# Machine-learning estimates (not first-principles results)

ML-r2SCAN+U run on Ca4V2O9 [P21/c] finished: average electron effective mass = 14.2 m0
ML-r2SCAN+rVV10 run on C10H10N2O7S2Ca2 [C2/c] finished: average electron effective mass = 6.9 m0
ML-r2SCAN+rVV10 run on CdZnSe2 [I-42d] finished: average electron effective mass = 0.115 m0
ML-r2SCAN run on Li2Ti(BO3)(PO4) [P21/m] finished: average electron effective mass = 9.2 m0
ML-r2SCAN+U run on Cs5Zn2CdNi10F31 [P-1] finished: average electron effective mass = 5.5 m0
ML-r2SCAN+U run on monoclinic SrCrO4 finished: average electron effective mass = 8.6 m0
ML-r2SCAN+U+rVV10 run on NiPuBr6 [P-31m] finished: average electron effective mass = 15.6 m0
ML-r2SCAN run on Ba7Zr2NbN9 [P21/m] finished: average electron effective mass = 0.81 m0
ML-r2SCAN+rVV10 run on Mg3Sc3InBi2S12 [P2/c] finished: average electron effective mass = 0.79 m0
ML-r2SCAN+U run on CsTi2Cl6 [C2/m] finished: average electron effective mass = 7.6 m0
ML-r2SCAN+rVV10 run on LiYUSe4 [Imma] finished: average electron effective mass = 4.0 m0
ML-r2SCAN+rVV10 run on CsBeCl3 [Im-3m] finished: average electron effective mass = 0.44 m0
ML-r2SCAN+rVV10 run on Sr(OH)2 [P-3m1] finished: average electron effective mass = 0.48 m0
ML-r2SCAN run on TlBCr2O8 [C2/m] finished: average electron effective mass = 2.9 m0
ML-r2SCAN run on MgZnTe2 [C2/m] finished: average electron effective mass = 0.32 m0
ML-r2SCAN+rVV10 run on TiMo2Sb3Te4 [P-1] finished: average electron effective mass = 1.43 m0
ML-r2SCAN+rVV10 run on VO2F [Pnma] finished: average electron effective mass = 3.0 m0
ML-r2SCAN+rVV10 run on C11H16Cu3N6OS3 [P-1] finished: average electron effective mass = 13.2 m0
ML-r2SCAN run on Bi4(Te2O10)(IO3)2F2 [Cc] finished: average electron effective mass = 1.60 m0
ML-r2SCAN+U+rVV10 run on Rb2MnAlNiBr10 [P4/mmm] finished: average electron effective mass = 2.20 m0
ML-r2SCAN+rVV10 run on Sr16Hf3ZrS24 [P21] finished: average electron effective mass = 1.49 m0
ML-r2SCAN+rVV10 run on CaAu2F8 [P-1] finished: average electron effective mass = 4.2 m0
ML-r2SCAN run on LaMnSiO5 [C2/c] finished: average electron effective mass = 3.1 m0
ML-r2SCAN+rVV10 run on Ca3La2CrIn3Se12 [P1] finished: average electron effective mass = 4.1 m0
ML-r2SCAN run on Li2Ca3Ta2O9 [R32] finished: average electron effective mass = 1.24 m0
ML-HSE06 with spin-orbit coupling where it matters, over all directions run on K4Be5Ag6O15 [Cmc21] finished: average electron effective mass = 1.65 m0
ML-r2SCAN+U run on YTiS2O8 [P-1] finished: average electron effective mass = 12.7 m0
ML-r2SCAN run on Ga4Hg3Bi2Se6S3 [R-3m] finished: average electron effective mass = 0.211 m0
ML-r2SCAN run on Rb2Na2IrO4 [P63] finished: average electron effective mass = 20.8 m0
ML-r2SCAN run on NaBa2TcN4 [Pmmn] finished: average electron effective mass = 0.95 m0
ML-r2SCAN run on CdC7H2O6·3H2O [P1] finished: average electron effective mass = 5.4 m0
ML-r2SCAN+rVV10 run on B24H36N10Ni [P-1] finished: average electron effective mass = 14.3 m0